ML estimates for known or invented materials (not first-principles results)

Ir4ZnAl3 (Pmmm)
functional: ML-r2SCAN
D(E_F) with spin-orbit interaction: 0.14 per eV per atom